Estimated by a model fitted to DFT

Within ML-predicted r2SCAN+rVV10, Fm-3m BaF2(110) on I4/mmm BaO2(001) is found to have an ideal work of separation of 0.4 J/m^2.
Within ML-predicted r2SCAN+rVV10, a film of zircon-type HfSiO$_{4}$(100) on tetragonal YPO$_{4}$(100) is found to have an ideal work of separation of 2.21 J/m^2.
Within ML-predicted r2SCAN+rVV10, a film of orthorhombic Ru$_{4}$Si$_{3}$(001) on hexagonal Mo$_{2}$GaC(0001) is found to have an ideal work of separation of 5 J/m^2.
a film of orthorhombic LaInO$_{3}$(100) on double perovskite Ca$_{3}$WO$_{6}$(010) was studied in ML-predicted r2SCAN+rVV10, where its ideal work of separation equals 2.63 J/m^2.
a film of orthorhombic AlGaN$_{2}$(110) [wurtzite (10-10)] on orthorhombic Ag$_{2}$GeS$_{3}$(100) was studied in ML-predicted r2SCAN+rVV10, where its ideal work of separation equals 0.72 J/m^2.
Within ML-predicted r2SCAN+rVV10, P63/mmc Hf3Al3C5(0001) on I41/amd BaCu2O2(001) (remark: this method failed a lab check: work of separation) is found to have an ideal work of separation of 2.34 J/m^2.
Within ML-predicted r2SCAN+rVV10, a film of anti-ThCr2Si2-type Gd$_{2}$BiO$_{2}$(001) on tetragonal SrO$_{2}$(001) (remark: this method failed a lab check: work of separation) is found to have an ideal work of separation of 4.45 J/m^2.
a film of rhombohedral Bi(01$\bar{1}$2) on rhombohedral ZnCO$_{3}$(10$\bar{1}$4) was studied in ML-predicted r2SCAN+rVV10 (remark: this method failed a lab check: work of separation), where its ideal work of separation equals 0.28 J/m^2.
P42/mnm MnF2(110) on P212121 Rb2S5(001) was studied in ML-predicted r2SCAN+rVV10, where its ideal work of separation equals 0.54 J/m^2.
Within ML-predicted r2SCAN+rVV10, a film of orthorhombic PtSi(011) on face-centered cubic Rh(111) is found to have an ideal work of separation of 3.72 J/m^2.
a film of orthorhombic WTe$_{2}$(001) on tetragonal Y$_{2}$BiO$_{2}$(101) was studied in ML-predicted r2SCAN+rVV10, where its ideal work of separation equals 0.67 J/m^2.
a film of hexagonal Zr(10$\bar{1}$1) on cubic PbS(110) was studied in ML-predicted r2SCAN+rVV10 (remark: this method failed a lab check: work of separation), where its ideal work of separation equals 2.52 J/m^2.
Within ML-predicted r2SCAN+rVV10, P63/mmc Co(0001) on Pm-3m ScPt3(111) is found to have an ideal work of separation of 3.79 J/m^2.
Within ML-predicted r2SCAN+rVV10, a film of tetragonal BaCu$_{2}$O$_{2}$(100) on monoclinic SrBiO$_{3}$(011) is found to have an ideal work of separation of 1.36 J/m^2.
Within ML-predicted r2SCAN+rVV10, a film of Cs2PtCl6(100) on BaS(100) is found to have an ideal work of separation of 0.17 J/m^2.
Within ML-predicted r2SCAN+rVV10, a film of cubic Laves phase ScNi$_{2}$(100) on cubic YZn(100) is found to have an ideal work of separation of 3.6 J/m^2.
a film of body-centered cubic Mo(100) on TiO$_{2}$(112) (I4$_{1}$/amd) was studied in ML-predicted r2SCAN+rVV10 (remark: this method failed a lab check: work of separation), where its ideal work of separation equals 2.02 J/m^2.
Within ML-predicted r2SCAN+rVV10, a film of face-centered cubic Pt(100) on rhombohedral Al$_{4}$C$_{3}$(0001) (remark: this method failed a lab check: work of separation) is found to have an ideal work of separation of 2.9 J/m^2.
Within ML-predicted r2SCAN+rVV10, a film of orthorhombic CuSe$_{2}$(101) on full-Heusler Co$_{2}$MnAl(100) is found to have an ideal work of separation of 2.95 J/m^2.
Within ML-predicted r2SCAN+rVV10, Pm-3m CuAu3(100) on Pnnm CrB4(100) is found to have an ideal work of separation of 3.42 J/m^2.
Within ML-predicted r2SCAN+rVV10, P63/mmc Ru(10-10) on Pnma CaH2(100) (remark: this method failed a lab check: work of separation) is found to have an ideal work of separation of 2.42 J/m^2.
a film of CuAu-I-type MnPt(001) on cubic CdSe(100) was studied in ML-predicted r2SCAN+rVV10 (remark: this method failed a lab check: work of separation), where its ideal work of separation equals 1.79 J/m^2.
a film of cubic perovskite KMgH$_{3}$(110) on defect chalcopyrite ZnIn$_{2}$Se$_{4}$(001) was studied in ML-predicted r2SCAN+rVV10, where its ideal work of separation equals 0.82 J/m^2.
I4/m Hf5Te4(100) on I4/mmm MoSi2(101) was studied in ML-predicted r2SCAN+rVV10, where its ideal work of separation equals 1.44 J/m^2.
Within ML-predicted r2SCAN+rVV10, a film of rhombohedral Ca$_{2}$Pt$_{3}$O$_{8}$(0001) on InSe(0001) (P6$_{3}$/mmc) is found to have an ideal work of separation of 0.44 J/m^2.
Within ML-predicted r2SCAN+rVV10, Ca(001) on LaGaO3(120) (orthorhombic perovskite structure) (remark: this method failed a lab check: a work of adhesion's change between two substrates) is found to have an ideal work of separation of 1.79 J/m^2.
a film of CaCu5-type YCo$_{5}$(11$\bar{2}$1) on cubic KCl(110) was studied in ML-predicted r2SCAN+rVV10 (remark: this method failed a lab check: work of separation), where its ideal work of separation equals 0.67 J/m^2.
a film of ZrB2(11-20) on RbLaS2(10-14) was studied in ML-predicted r2SCAN+rVV10 (remark: this method failed a lab check: work of separation), where its ideal work of separation equals 1.07 J/m^2.
a film of cubic SrPd$_{2}$(110) on cubic C(110) was studied in ML-predicted r2SCAN+rVV10 (remark: this method failed a lab check: work of separation), where its ideal work of separation equals 2.92 J/m^2.
P6/mmm MgB2(10-10) on P63/mmc Nb2AlC(10-10) was studied in ML-predicted r2SCAN+rVV10, where its ideal work of separation equals 3.74 J/m^2.
Pm-3m CuAu3(111) on Pm-3m RuAl(111) was studied in ML-predicted r2SCAN+rVV10, where its ideal work of separation equals 3.28 J/m^2.
Fd-3m LaPt2(111) on Pnma GdGaO3(110) was studied in ML-predicted r2SCAN+rVV10 (remark: this method failed a lab check: work of separation), where its ideal work of separation equals 2.49 J/m^2.